compound & space group & case & method & remark & result \\
\hline
antifluorite K$_{2}$Te & - & fluorine atom occupying a tellurium lattice site ($\mathrm{F_{Te}}$) & ML-r2SCAN+rVV10 with HSE06 band edges & further charges may be stable & (+/0) CTL above the VBM 2.13 eV \\
AgNiGaF$_{6}$ & No. 163 & neutral fluorine vacancy defect ($\mathrm{Vac_{F}}$), F-rich growth conditions & ML-r2SCAN+U & - & formation energy 5.11 eV \\
bilayer SiP & - & - & ML-r2SCAN+rVV10 & this method failed a lab check & work of separation 0.255 J/m^2 \\
RuMg & Pmma & - & ML-r²SCAN & - & formation energy per atom 0.00 eV per atom \\